PbCs2Te2(0 1 0) surface (Ibam, No. 72) by ML-DFT-r2SCAN => ionisation energy 3.6 eV